According to ML-r²SCAN+rVV10 with HSE06 band edges, Cr (110)/GeO$_2$ (101) (rutile structure) has an electron barrier height of 0.40 eV.
According to ML-r²SCAN, the (001) face of monoclinic sodium gallium rhodium oxide (Na$_3$GaRh$_2$O$_6$) (C2/m) has a specific surface energy of 1.15 J m⁻².
According to ML-r²SCAN+rVV10, Pm-3m VIr3(110) on P-3m1 ZrTe2(0001) (remark: this method failed a lab check) has a work of separation of 1.78 J m⁻².
At the ML-r²SCAN level, Li2V4O11 (C2/c) shows a shear modulus μ of 33.5 GPa.